Within ML-r2SCAN meta-GGA, Mn3Sc3DyB5 in P-6c2 is found to have a Poisson's ratio of 0.203.

MgPt3N in Pm-3m was studied in ML-r2SCAN meta-GGA, where its Poisson's ratio equals 0.368.

Within ML-r2SCAN meta-GGA, Nb2LaBaO6 in Cmmm is found to have a Poisson's ratio of 0.290.

Within ML-r2SCAN meta-GGA, ZnMn3La2Ge4 in P42/mcm is found to have a Poisson's ratio of 0.216.

Within ML-r2SCAN meta-GGA, Ca7La9Fe2Si6Ir11 in Pm-3m is found to have a Poisson's ratio of 0.329.

TaTiGe2N2 in P4mm was studied in ML-r2SCAN meta-GGA, where its Poisson's ratio equals 0.261.

PdRhMo2 in P4/mmm was studied in ML-r2SCAN meta-GGA, where its Poisson's ratio equals 0.283.

Within ML-r2SCAN meta-GGA, Zn5Co6Sb in Immm is found to have a Poisson's ratio of 0.265.

La2Ga6Co3Cu3Ir in P1 was studied in ML-r2SCAN meta-GGA, where its Poisson's ratio equals 0.296.

Within ML-r2SCAN meta-GGA, InCu2SiPdPt in R3m is found to have a Poisson's ratio of 0.395.

Si3O4 in R-3m was studied in ML-r²SCAN+rVV10, where its Poisson's ratio equals 0.304.

MnTa6Ge in Pm-3 was studied in ML-r2SCAN meta-GGA, where its Poisson's ratio equals 0.270.

CdRu in Pmma was studied in ML-r2SCAN meta-GGA, where its Poisson's ratio equals 0.342.

AlNi6Sb in P4/mmm was studied in ML-r2SCAN meta-GGA, where its Poisson's ratio equals 0.293.

Within ML-r2SCAN meta-GGA, Bi4Ga3ScO12 in P21/m is found to have a Poisson's ratio of 0.296.

Within ML-r2SCAN meta-GGA, W7Fe2 in P-3m1 is found to have a Poisson's ratio of 0.308.

Within ML-r²SCAN+U, GaNi7La16O24F16 in P-1 is found to have a Poisson's ratio of 0.315.

K5GaGe2 in P21/m was studied in ML-r2SCAN meta-GGA, where its Poisson's ratio equals 0.278.

Within ML-r2SCAN meta-GGA, CsNa3H2O2F2 in Cmcm is found to have a Poisson's ratio of 0.285.

PbPtTi6 in Pmna was studied in ML-r2SCAN meta-GGA, where its Poisson's ratio equals 0.296.

Within ML-r2SCAN meta-GGA, AlGaRh4La2 in P-3m1 is found to have a Poisson's ratio of 0.349.

Po7Mo in P4/mmm was studied in ML-r2SCAN meta-GGA, where its Poisson's ratio equals 0.330.

Within ML-r2SCAN meta-GGA, Sr3Ta12Zn6Ge4Pt5 in C2/m is found to have a Poisson's ratio of 0.297.

Within ML-r2SCAN meta-GGA, Sc2S2Se in P63/mmc is found to have a Poisson's ratio of 0.296.